Predictions of a model fitted to DFT for materials that may not exist.

Calculations on Ba₃Sr₉CaSn₃Se₁₆ (space group Pnma, No. 62) with ML-r²SCAN+rVV10 yield an estimated energy gap of 1.60 eV.
Calculations on Sc₂Ta₃Nb₃Bi₁₂O₃₆ (space group P4/nmm, No. 129) with ML-B3LYP (remark: without LO-TO splitting) yield a highest Γ-point phonon frequency of 898 cm^-1.
Calculations on CuSbAsO₆ (space group C2/c, No. 15) with ML-HSE yield an ε_inf of 3.93.
Calculations on RhO₂ on top of BeTe(001) with ML-r²SCAN yield an interfacial energy per unit area (γ_int) of -4.36 J m-2.
Calculations on a dilute Ta solute in Nb with ML-r²SCAN yield an enthalpy of dissolution of the solute from its elemental form of -0.01 eV.
With an ML model of a learned potential, we obtain for amorphous As74Mg26 oxynitride with 38% N a density of 3.93 g cm⁻³.
With ML-r²SCAN, we obtain for a Lu₃Pt electrode on amorphous ZrO₂ (remark: a learned potential made the glass) an ideal work of separation with unrelaxed surfaces of 4.44 J m-2.
With ML-revTPSS, we obtain for LaTaTi2W2C13 (space group P4mm) an estimated energy gap of 0.00 eV.
With ML-r²SCAN+rVV10, we obtain for amorphous Sb21Ge14Se59Te6 (remark: a learned potential made the glass) a density of 4.80 g cm⁻³.
Calculations on SrZr₈Te₄Pb₂ (space group Cmcm, No. 63) with ML-GGA-PBEsol yield a bulk modulus B of 77 GPa.
With ML-r²SCAN, we obtain for InZrSb (space group I4/mmm, No. 139) a rigidity modulus of 40.4 GPa.
With an ML model of a dielectric-dependent hybrid with spin–orbit coupling, we obtain for the β-Ga₀.₅Al₁.₅O₃–β-AlGa₀.₅In₀.₅O₃ heterointerface on a (2̄01) β-Ga₂O₃ substrate (remark: this method failed a lab check) a valence-band offset (first layer minus the second layer) of -0.60 eV.
With an ML model of the study of a defect (r²SCAN, against HSE06's band edges), we obtain for a Crᵢ center in SnSb₂Si (space group I4̄2d, No. 122) (remark: further charges may be stable) a ΔHf of the defect at EF = E_VBM + Eg/2 in its most favorable growth limit of 1.90 eV.
With ML-r²SCAN+rVV10 with HSE06 band edges, we obtain for P213 RhSi(111) on Pm-3m Ca3SnO(110) (remark: this method failed a lab check) an electron Schottky barrier of 0.64 eV.
With ML-r²SCAN with HSE06 band edges, we obtain for a Mo_Bi center in Bi₂Ge₃O₉ (space group P6₃/m, No. 176) (in the growth that favours it most) (remark: further charges may be stable) a midgap formation energy of 1.66 eV.
With ML-HSE06 with spin–orbit coupling, we obtain for the MgSe₀.₁₂₅S₀.₈₇₅–Mg₀.₉₃₇₅Hg₀.₀₆₂₅S heterointerface on a (001) GaAs substrate (remark: this method failed a lab check) a valence-band offset (first layer minus the second layer) of -0.01 eV.